Estimates for ideal, clean interfaces

HoAs(100) [Fm-3m]/LaSe(100) [Fm-3m] interface by ML-r2SCAN+rVV10 => work of separation W_sep 0.95 J m⁻²
Rh(111) [Fm-3m]/WSi2(001) [I4/mmm] interface by ML-r2SCAN+rVV10 => work of separation W_sep 5.24 J m⁻²
V3Sb(111) [Pm-3n]/Na(110) [Im-3m] interface by ML-r2SCAN+rVV10 => work of separation W_sep 1.16 J m⁻²
CuZn(110)/LiYF4(112) (scheelite type) stack by ML-r2SCAN+rVV10 (remark: this method failed a lab check: a work of adhesion's change between two substrates) => work of separation W_sep 0.36 J m⁻²
Pnnm PtGe2(101) on R-3m NaScO2(10-14) by ML-r2SCAN+rVV10 (remark: this method failed a lab check: work of separation) => work of separation W_sep 0.89 J m⁻²
NbAs(001) [I4_1md]/LiTa3O8(010) [C2/c] interface by ML-r2SCAN+rVV10 (remark: this method failed a lab check: work of separation) => work of separation W_sep 3 J m⁻²
Fm-3m VH2(110) on P-3m1 Sb2Te(0001) by ML-r2SCAN+rVV10 => work of separation W_sep 0.86 J m⁻²
NdOBr(001) [P4/nmm]/ThO2(110) [Fm-3m] interface by ML-r2SCAN+rVV10 => work of separation W_sep 0.38 J m⁻²